Output of a DFT surrogate (not simulated directly):

Calculations on the (102) surface plane of SnPdSc (Pnma) with ML-DFT-r2SCAN yield an E_surf of 1.25 J m⁻².
With ML-r2SCAN+rVV10, we obtain for the (112) surface plane of Bi3La2Ca4O2 (I4/mmm) an E_surf of 0.78 J m⁻².